Properties predicted by machine learning for materials that may not exist

KAl2Ge2 [I4/mmm, tetragonal]; ML-r²SCAN; modulus of rigidity: 17.4 GPa
1L-WSe2 on a Sc(0001) electrode; ML-r2SCAN+rVV10; ideal work of separation (unrelaxed): 1.82 J m⁻²
Ir(001)/GaN(11−20) (wurtzite type) stack; ML-r2SCAN+rVV10 (remark: this method failed a lab check); W_sep: 2.86 J m⁻²
SrSnO3/BaZrO3 heterojunction on SrZr0.75Sn0.25O3(001); an ML model of a dielectric-dependent hybrid + spin-orbit coupling (remark: this method failed a lab check); VBO (first layer relative to the second layer): -0.23 eV